Rough figures, taken from calculations and perturbed at random

The complex formed by Hf-site Si and Hf-site W (SiHf–WHf) in m-hafnia was studied in approximate HSE, where its transition level ε(0/−) measured from the VBM equals 4.81 eV. Mg on Si's site next to S on O's site in alpha-quartz SiO2 in P3221 was studied in approximate HSE, where its transition level ε(0/−) measured from the VBM equals 4.04 eV. The complex formed by B-site Mg and a N-site vacancy (MgB–VN) in h-boron nitride in No. 194 was studied in approximate HSE, where its transition level ε(0/−) measured from the VBM equals 3.45 eV. Within approximate HSE, the complex formed by O-site C and the H interstitial (C_O–H_i) in sapphire (aluminum oxide) is found to have a transition level ε(+/0) measured from the VBM of 2.6 eV. Within approximate HSE, the complex formed by Hf-site W and a Hf-site vacancy (WHf–VHf) in ordered Hf0.5Zr0.5O2 in No. 7 (modeled as an ordered alloy) (remark: W_Hf–v_Hf(-4) may not be converged; W_Hf–v_Hf can rearrange into a lower defect; a level of W_Hf–v_Hf may be missing) is found to have a transition level ε(3−/4−) measured from the VBM of 4 eV. Within approximate HSE, the complex formed by Ga-site Si and Ga-site Zn (SiGa–ZnGa) in β-gallium(III) oxide in No. 12 is found to have a transition level ε(+/0) measured from the VBM of 0.75 eV. Within approximate HSE, the complex formed by Al-site Be and Al-site Be (BeAl–BeAl) in B3 aluminum arsenide is found to have a transition level ε(0/−) measured from the VBM of 0.38 eV.